Estimated by a model fitted to DFT

| Formula | Symmetry | Case | Functional | Result |
|---|---|---|---|---|
| o-HfO2 | Pca21 | F–Mn defect pair (F(O)–Mn(Hf)) | surrogate HSE | binding energy of the complex (positive means attraction) for F(O)^• + Mn(Hf)′′ -> (F(O)-Mn(Hf))′ 0.7 eV |
| wurtzite GaN | P63mc | As on N's site next to W on Ga's site | estimated HSE | binding energy of the complex (positive means attraction) for p-type limit, EF = Ev -0.1 eV |
| CuAu-I ordered InGaAs2 | P-4m2 | O on As's site next to Te on As's site, an ordered alloy | ML-estimated HSE | binding energy of the complex (positive means attraction) for neutral defects 0.06 eV |
| monoclinic ZrO2 | - | F–Co defect pair (F(O)–Co(i)) | ML-predicted HSE | binding energy of the complex (positive means attraction) for neutral defects 0.66 eV |